Estimated by a model fitted to DFT

Crystal  Theory  Remark  Work of separation per unit area [J/m2]
CoSn(0001) deposited on YOF(0001)  ML-predicted r²SCAN+rVV10  this method failed a lab check: work of separation  0.41
Ti₃B₄(001) deposited on ScTaO₄(010)  ML-predicted r²SCAN+rVV10  this method failed a lab check: work of separation  1.72
Ti₂C(111) deposited on La₂O₂Se(0001)  ML-predicted r²SCAN+rVV10  this method failed a lab check: work of separation  2.17
Fm-3m Pt(100) on P6/mmm YCu5(10-10)  ML-predicted r²SCAN+rVV10  -  4.94
Na₄OI₂(001) deposited on ZnSb₂O₆(100)  ML-predicted r²SCAN+rVV10  -  0.62
Mo(110) deposited on BaO₂(001)  ML-predicted r²SCAN+rVV10  this method failed a lab check: work of separation  4.64
Nb₂C(100) deposited on CuAl₂(101)  ML-predicted r²SCAN+rVV10  -  3.77
NbP(101) deposited on δ-NbN(100)  ML-predicted r²SCAN+rVV10  -  2.31